At the ML-r²SCAN level, Pd7Cu2Au3 (space group Fmmm) shows a formation energy of -0.1 eV per atom.
At the ML-r²SCAN level, Sn3W2O9 (space group C2) shows a formation energy of -1.9 eV per atom.
At the ML-r²SCAN level, Sc3GaGe3N8 (space group Cmcm) shows a formation energy of -0.9 eV per atom.
At the ML-r²SCAN level, Sc2Mn3Si (space group R-3m) shows a formation energy of -0.4 eV per atom.
According to ML-r²SCAN, Ca8La16Y2In4Sn3 (space group Cmmm) has a formation energy of -0.4 eV per atom.
According to ML-r²SCAN, CsAg2TlF6 (space group R-3) has a formation energy of -1.9 eV per atom.
According to ML-r²SCAN, La3Mn2C6 (space group P63/m) has a formation energy of -0.3 eV per atom.
At the ML-r2SCAN0 level, Ba3Sr2Zr5O15 (space group P42/mnm) shows a formation energy of -3.6 eV per atom.
According to ML-r²SCAN, BaTi2Se5 (space group P-3m1) has a formation energy of -1.5 eV per atom.
According to ML-r²SCAN, NdSc3(LaO3)4 (space group C2/c) has a formation energy of -3.8 eV per atom.
According to ML-r2SCAN+rVV10, MnNbO3(SO4) (space group P-3) has a formation energy of -2.1 eV per atom.
According to ML-r2SCAN+U, RbBe2TiF8 (space group P-1) has a formation energy of -3.5 eV per atom.